{"compound": "Nb3AsSe3", "space_group": "P63/m", "method": "ML-r²SCAN", "rigidity modulus [GPa]": 52}